Estimates from a network trained on simulations for materials that may not exist (not simulated directly).

| Crystal | Functional | Remark | ρ [g/cm3] |
|---|---|---|---|
| amorphous Si72Ti11Ta9Al8 oxide | ML-r²SCAN+rVV10 | a learned potential made the glass | 2.8 |
| amorphous Zr0.66Y0.27Ti0.07O1.865 | ML-r²SCAN+rVV10 | a learned potential made the glass | 5.3 |
| amorphous SiAlOxNy (Si:Al = 91:9, O:N = 80:20) | ML-r²SCAN+rVV10 | a learned potential made the glass | 2.5 |
| amorphous Fe58B42 | ML-DFT (r2SCAN) | a learned potential made the glass | 6.9 |